| Formula | Symmetry | System | Theory | Formation energy [eV] |
|---|---|---|---|---|
| Re3Pt2 | P-1 | neutral Pt vacancy, Pt-rich | ML-DFT (r2SCAN) | 2.45 |
| zinc tungstate | P2/c, #13 | neutral missing zinc atom (v_Zn), Zn-rich chemical potentials | ML-DFT (r2SCAN) | 6.98 |
| Y4Si7 | Pmm2, #25 | neutral missing yttrium atom (v_Y), Y-rich chemical potentials | ML-DFT (r2SCAN) | 3.47 |
| Ti2CaRaO6 | Cmcm, #63 | neutral missing oxygen atom (v_O), O-rich chemical potentials | ML-DFT (r2SCAN) | 5.27 |
| SnAl2Mn3 | C2/m, #12 | neutral missing manganese atom (v_Mn), Mn-rich chemical potentials | ML-DFT (r2SCAN) | 0.69 |
| SnGdTe2 | R-3m, #166 | neutral missing tin atom (v_Sn), Sn-rich chemical potentials | ML-r2SCAN+rVV10 | -0.45 |
| In9Ho2Ge3 | C2/c, #15 | neutral missing holmium atom (v_Ho), Ho-rich chemical potentials | ML-DFT (r2SCAN) | 2.47 |
| Ho2SiTe | R-3m | neutral Te vacancy, Te-rich | ML-r2SCAN+rVV10 | 4.16 |
| scandium monotelluride | P6_3/mmc, #194 | neutral missing tellurium atom (v_Te), Te-rich chemical potentials | ML-r2SCAN+rVV10 | 4.29 |
| Li17Lu9As17 | P3m1 | neutral As vacancy, As-rich | ML-DFT (r2SCAN) | 1.01 |
| Be2Cd5O7 | Cc, #9 | neutral missing oxygen atom (v_O), O-rich chemical potentials | ML-DFT (r2SCAN) | 2.66 |
| In4ZrC4 | P-3m1, #164 | neutral missing carbon atom (v_C), C-rich chemical potentials | ML-DFT (r2SCAN) | 0.04 |
| Ga8AuY2 | P4/mmm, #123 | neutral missing gallium atom (v_Ga), Ga-rich chemical potentials | ML-DFT (r2SCAN) | 0.20 |
| ScNaS2 | P-1, #2 | neutral missing sulfur atom (v_S), S-rich chemical potentials | ML-DFT (r2SCAN) | 4.64 |
| Er5C2Br9 | P2_1/c, #14 | neutral missing erbium atom (v_Er), Er-rich chemical potentials | ML-r2SCAN+rVV10 | 2.97 |
| SnMg4N4 | P-1, #2 | neutral missing nitrogen atom (v_N), N-rich chemical potentials | ML-DFT (r2SCAN) | 1.57 |